Estimates, from a fitted model

# ML-estimated band gap energy [electron-volts]; ML-estimated thermal conductivity [W/m·K]; ML-estimated low-frequency dielectric constant
Mo1 O5 Sr2 = 3.5 1.86 13.8
La₀.₉Ce₀.₁P₃O₉ (#20) = 7.6 3.09 7.1
TaAgS2O7 = 3.6 1.45 16.6
FeScCuO3 = 2.5 3.26 14.0
Ho₀.₂₅Y₀.₇₅VO₄ = 3.7 7.2 10.9
Nd1 S3 Yb1 = 1.8 1.37 19.3
LiCdN = 1.0 9.2 16.9
Zn₀.₇₅Mg₀.₂₅OP₀.₀₄ = 3.7 10.2 8.0
BiI₀.₃₈Br₀.₆₂O = 1.9 0.87 40.5
Li₂AgSb₀.₅P₀.₅ = 1.1 1.70 18.5
Li3Ca3MoP5 = 1.0 2.54 17.4
CsGdZnS₂.₉₈O₀.₀₂ = 3.7 1.02 11.5
F6 Zn1 Zr1 = 8.3 2.67 6.6
Cs₂PtCl₄I₁.₅Br₀.₅ = 1.7 0.476 6.7
In₀.₀₈Ga₀.₉₂Sb₀.₇₂As₀.₂₈ = 0.64 6.2 15.5
CaReH9 (P63/mmc) = 3.8 2.65 9.2